Estimates, from a fitted model

Columns: ML-estimated band gap energy [eV]; ML-estimated melting temperature T_m [kelvin]; ML-estimated heat of formation [eV/atom]; ML-estimated coefficient of thermal conductivity [W m⁻¹ K⁻¹]; ML-estimated average atomic volume [Å³]
BiI0.6Br0.4, 0.15 636 -0.38 0.58 36.7
La0.98Bi0.02F3, 7.90 1571 -4.40 2.92 13.78
Tl2PbC2O6, 3.51 848 -1.28 0.83 16.00
BaLi2TiSnS6, 1.86 1162 -1.43 0.84 22.2
Ag15P4S15.68Te0.32Cl3, 2.46 890 -0.32 0.239 21.4
Cu11As6O26, 2.62 1214 -1.15 3.73 11.79
HoO0.85S0.15F, 5.06 2083 -4.09 3.24 13.79
ZrS0.48Se1.52, 1.25 1553 -1.57 5.2 24.5